At the ML-r2SCAN+rVV10 with HSE06 band edges level, I41/amd TiO2(101) on P-3m1 CaI2(0001) shows an Ev(TiO2) - Ev(CaI2) of -1.70 eV. At the ML-r2SCAN+D3 level, amorphous germanium-antimony-tellurium-selenium (23 at.% Ge, 10 at.% Sb, 24 at.% Te and 43 at.% Se) (remark: a learned potential made the glass) shows a ΔEf of -0.10 eV per atom. At the ML-r2SCAN+D3 level, amorphous aluminum-tellurium (8 at.% Al and 92 at.% Te) (remark: a learned potential made the glass) shows a predicted band gap excluding tail states of 0.87 eV. At the ML-r2SCAN+D3 level, amorphous antimony-tellurium-selenium-sulfur (20 at.% Sb, 23 at.% Te, 15 at.% Se and 42 at.% S) (remark: a learned potential made the glass) shows a ΔEf of -0.03 eV per atom.